Estimates, from a fitted model

For each compound: ML-estimated static dielectric constant; ML-estimated bandgap [eV]; ML-estimated thermal conductivity [W m⁻¹ K⁻¹]; ML-estimated T_m [kelvins]
Sr4PrAl3O10 = 13.1 5.90 1.44 1989
LaSnO3 = 21.2 2.53 2.58 1769
EuY2CoO6 = 16.4 2.18 3.57 2108
HoW2BrO5 = 12.4 1.53 3.58 1744
Ba4NdB3O10 (Cm) = 12.3 5.28 1.44 1764
La2Be2SiO7 = 13.3 6.50 3.44 1930
SrAgVO4 = 11.5 2.75 1.29 1324
SrZrSi3S9 = 11.0 2.95 0.94 1326